Estimates, from a fitted model

ML-estimated forbidden gap [eV]
Y2Cs2Sb2S9: 2.23
Tm2S5O13 (P-1): 4.33
Zn0.75Cu0.25O: 2.44
Nb0.9V0.1S3: 1.09
K3Zr3P3Rh4O21: 2.60
Tl0.92In2Cu0.08S3.5: 1.98
Pb3Ti2S5F4 (I4/mmm): 1.58
Y0.4Bi1.6S3: 0.92
SeO: 3.07
NiTi4Tb4O15: 2.85
VMnDyO5: 1.79
Sr2P2S3O2: 3.15
Zn5.07GaSn0.93O8: 3.05
CdLi2SiTe4: 1.87
Dy2Mo2S6.72Te0.28: 0.91
Ta2Sr3Se9: 1.35
Cu2NaBr3: 3.40
Al2Ir4O11: 1.15
Be0.8Zn0.2P2: 1.73
Y0.12Dy2.88GaS6: 2.75
GaHgSbS (R3m): 0.64
RbFeCl2.78Br0.22 (Pnma): 3.01
Ca2As0.05Sb0.95: 0.69
Nd4Ca2Ba2O10: 4.67